Estimated by a model fitted to DFT

{"compound": "NiAl(110) on ZnTiO3(10−14) (ilmenite structure)", "method": "estimated r2SCAN+rVV10", "remark": "this method failed a lab check: a work of adhesion's change between two substrates", "work of separation W_sep [J/m²]": 1.71}
{"compound": "Pa-3 PdSb2(100) on Fm-3m NbC(100)", "method": "estimated r2SCAN+rVV10", "work of separation W_sep [J/m²]": 1.14}
{"compound": "C49 HfGe2(010)/P-AuBr(001)", "method": "estimated r2SCAN+rVV10", "remark": "this method failed a lab check: work of separation", "work of separation W_sep [J/m²]": 0.75}
{"compound": "α-Co2Si(100)/tetragonal Ta3B2(100)", "method": "estimated r2SCAN+rVV10", "work of separation W_sep [J/m²]": 6.17}
{"compound": "cubic PdCu3(110)/rhombohedral LaAlO3(10-11)", "method": "estimated r2SCAN+rVV10", "remark": "this method failed a lab check: work of separation", "work of separation W_sep [J/m²]": 1.11}
{"compound": "tetragonal TiH2(112)/rhombohedral CaCN2(01-12)", "method": "estimated r2SCAN+rVV10", "remark": "this method failed a lab check: work of separation", "work of separation W_sep [J/m²]": 1.14}
{"compound": "tetragonal NbAs(101)/orthorhombic RuAs2(010)", "method": "estimated r2SCAN+rVV10", "remark": "this method failed a lab check: work of separation", "work of separation W_sep [J/m²]": 1.95}
{"compound": "Ce(111) on top of Al-terminated Ti3AlC2(0001)", "method": "estimated r2SCAN+rVV10", "remark": "this method has passed no lab check, and failed one on pairs that react", "work of separation W_sep [J/m²]": 2.69}